Values estimated by a neural network for possibly hypothetical materials (not simulated directly)

We ran ML-r2SCAN with HSE06 band edges on Li at the Zn position (LiZn) in monoclinic Zn₂Sn₂AsP₃ [C2] (remark: further charges may be stable) and found that its E(-1/0) - E_VBM is 0.01 eV.
We ran ML-DFT (r2SCAN) on Mn2RhSeS3 [C2/m] and found that its B0 is 71 GPa.
We ran ML-r2SCAN+rVV10 with HSE06 band edges on V(110) on NaF(110) (rock salt structure) and found that its electron Schottky barrier is 1.80 eV.
We ran ML-r2SCAN+rVV10 on the orthorhombic BaMgF₄ (011) surface [Cmc2₁] and found that its ionisation energy is 7.97 eV.
When orthorhombic Ba₃Hg₉Te₇Pb₃Se₈ [Pnma] is calculated with ML-r2SCAN+rVV10, the shear modulus G is 14.6 GPa.
We ran ML-hybrid DFT (HSE06) on Ca on Y's site in YCuOSe [P4/nmm] (remark: further charges may be stable) and found that its E(-1/0) - E_VBM is 0.01 eV.
We ran ML-r2SCAN+rVV10 with HSE06 band edges on a Si₂CN₄ (100)/erbium oxyselenide (0001) junction, fit 2 (remark: 4f levels left out) and found that its valence band step from Er₂O₂Se to Si₂CN₄ is -1.37 eV.
When orthorhombic BiV₃O₆ [Pna2₁] is calculated with ML-r2SCAN+U, the shear modulus G is 67 GPa.
When orthorhombic AlPd₂ [Cmcm] is calculated with ML-DFT (r2SCAN), the shear modulus G is 53 GPa.
When amorphous Sc45Ni44Te11 oxide is calculated with ML-r2SCAN with HSE06's shift (remark: a learned potential made the glass; this method failed a lab check), the predicted Tauc bandgap Eg is 4.20 eV.
We ran ML-r2SCAN with HSE06 band edges on Be at the B position (BeB) in rhombohedral ScBO₃ [R3̄c] (remark: further charges may be stable) and found that its E(-1/0) - E_VBM is 1.39 eV.
We ran ML-DFT (r2SCAN) on a MnLa/alumina gate stack (remark: a learned potential made the glass) and found that its unrelaxed work of separation is 2.59 J m⁻².
When amorphous Hf₀.₇₃Si₀.₂₄La₀.₀₃O₁.₉₈₅ is calculated with ML-DFT (r2SCAN) (remark: a learned potential made the glass), the static dielectric constant ε0 is 14.5.
When a potassium fluoride (100)/cubic copper(I) iodide (110) junction is calculated with ML-r2SCAN+rVV10 with HSE06 band edges, the valence band step from CuI to KF is -3.02 eV.
When orthorhombic Ta₂Cr₉PtN₂₀ [Amm2] is calculated with ML-DFT (r2SCAN), the shear modulus G is 166 GPa.
When As at the Sc position (AsSc) in cubic Sc₄C₃ [I4̄3d] (in the growth that favours it most) is calculated with ML-r2SCAN with HSE06 band edges (remark: further charges may be stable), the energy of defect formation with the Fermi level at the gap centre is 2.87 eV.